Estimates, from a fitted model

For each compound: ML-estimated highest zone-centre phonon frequency [cm⁻¹]; ML-estimated Debye temperature [kelvin]; ML-estimated modulus of compression [GPa]; ML-estimated melting point T_m [kelvin]; ML-estimated heat conductivity [W/(cm K)]
LaSc₃Al₄O₁₂: 800, 720, 210, 2070, 0.053
HoSe₀.₃₉₆S₀.₅₉₄O₀.₀₀₆: 300, 250, 100, 2328, 0.19
orthorhombic CaIr₀.₆₃Rh₀.₃₇O₃ (Cmcm): 690, 410, 170, 1640, 0.033
NbGeAs: 300, 420, 150, 1739, 0.077
BaSr2WO6: 820, 320, 110, 2320, 0.015
Mn₀.₅₁Cd₀.₄₉Se: 210, 190, 51, 1442, 0.029
Cs2ZnI6: 170, 100, 10, 695, 0.0045
Ta₄Co₂O: 490, 290, 270, 2083, 0.047
rhombohedral CsDyO₂ (R3̄m): 470, 300, 90, 2028, 0.021
CaIr0.9Rh0.1O3 (Cmcm): 690, 400, 170, 1664, 0.038
Sm₂ZnS₄: 350, 280, 66, 1657, 0.019
rhombohedral YbFe₃(ScO₃)₄ (R32): 700, 540, 180, 2026, 0.047
CeSi₄Cd₂O₁₂: 1100, 480, 120, 1557, 0.037
Tb₂RuNiO₆: 650, 410, 180, 1844, 0.029
ZrPCl: 370, 270, 32, 1334, 0.053
Ba₀.₄Sr₁.₆NaIO₆: 730, 390, 90, 1639, 0.014
AgP₂AlS₆: 630, 250, 33, 931, 0.018
Mg0.3Cd0.7CS3: 1100, 240, 31, 817, 0.014
HfZnTeO₆: 760, 440, 170, 1677, 0.047
RbBrCl₄: 380, 130, 10, 363, 0.0059
monoclinic CuPt₂I (P2₁/c): 190, 150, 80, 1140, 0.10
FeP₂CuSe₆: 470, 190, 33, 876, 0.024
Yb0.12Rh1.88O3 (R-3c): 650, 460, 240, 1718, 0.12
LiZrSeN: 580, 400, 90, 1800, 0.042